However they are worded, all statements below give machine-learned estimates of the named method's results, not calculations or measurements. Some random noise has been added.

The interfacial segregation energy (energy at the preferred interface site, taking the semiconductor interior as zero) obtained with ML-estimated r2SCAN for interstitial O at the buried interface of Mo3Ge-covered Si(111) (remark: an idealized interface) is about 0.1 eV.
Modelling an interface between Ta2Ni and Si(001) containing B on the Si sublattice (remark: an idealized interface) with ML-estimated r2SCAN, one finds that the energy of segregation (dopant at the optimal interface site minus dopant in the semiconductor) is -0.62 eV.
Next is interstitial Ti at the buried interface of Hf4CuSi4-covered SiGe(110) (remark: an idealized interface), where ML-estimated r2SCAN puts the bulk-to-interface transfer energy (dopant energy at the best interface site minus that in the semiconductor) at -2.5 eV.
Evaluating the segregation energy (final minus initial energy as the dopant leaves the semiconductor interior for the best interface site) for Ta3Au on Si(110) with one Ti atom in an interstitial position at the interface (remark: an idealized interface) with ML-estimated r2SCAN gives -3.0 eV.
Estimated dopant segregation energy for one Sn atom in place of a host Ge atom at the interface of Ge(110) with an overlayer of Mo3Si (A15) (remark: an idealized interface) (ML-estimated r2SCAN): about 0.01 eV.
Note that the ML-estimated r2SCAN solute segregation energy (energy with the dopant at its preferred interface site less that with it in the semiconductor) for interstitial F at the buried interface of Hf2Si-covered Ge(001) (remark: an idealized interface) is about -2.15 eV.
For a system consisting of substitutional Ge on the Si site at the junction of amorphous Y0.8Sr0.2O1.4 and Si(001) (remark: an idealized interface; a learned potential made the glass), the ML-estimated r2SCAN interface segregation energy (referenced to the dopant inside the semiconductor, negative if the best interface site attracts it) is about 0.0 eV.
The ML-estimated r2SCAN interfacial dopant segregation energy for a single Mg atom replacing Ge at the buried interface of Eu-covered Ge(001) (remark: an idealized interface) is -1.5 eV.
Method: ML-estimated r2SCAN; property: segregation energy; structure: substitutional S on the Si site in the interfacial region of Pt2Si/SiGe(001) (remark: an idealized interface); value: -0.90 eV.
For Bi substituting for Ge where NiSi meets Ge(001) (remark: an idealized interface), the interface segregation energy (lowest-energy interface site minus semiconductor bulk site) at the ML-estimated r2SCAN level of theory is -1.6 eV.
Result for a single O interstitial placed at the W-on-SiGe(110) interface (remark: an idealized interface), ML-estimated r2SCAN level, segregation energy (minimum dopant energy over interface sites minus its energy within the semiconductor): -1.0 eV.
If you need the interface segregation energy (referenced to the dopant inside the semiconductor, negative if the best interface site attracts it) for Ge occupying one Si site where Gd meets Si(001) (remark: an idealized interface), ML-estimated r2SCAN gives 0.0 eV.
The ML-estimated r2SCAN number for the energy of segregation (dopant at the optimal interface site minus dopant in the semiconductor) of one Ge atom in place of a host Si atom at an interface site in the ScAs/Si(001) stack (remark: an idealized interface) is about -0.2 eV.
ML-estimated r2SCAN puts the interface segregation energy for Au at an interstitial site at the Si(111) face beneath a layer of NiGa (CsCl type) (remark: an idealized interface) at -2.12 eV.
Within the ML-estimated r2SCAN approximation, the best-site segregation energy for substitutional In on the Si site placed at the Ga-on-SiGe(001) interface (remark: an idealized interface) takes the value about -0.8 eV.
Result for C on a host lattice site in the interfacial region of LaCu2/Ge(110) (remark: an idealized interface), ML-estimated r2SCAN level, segregation energy (dopant energy at the best interface site minus that inside the semiconductor): -1.06 eV.
Property: bulk-to-interface transfer energy (dopant energy at the best interface site minus that in the semiconductor); system: the P-on-Si substitution where Ti3Cu4 (relaxed from COD 1525233) meets SiGe(001) (remark: an idealized interface); ML-estimated r2SCAN value: -1.52 eV.
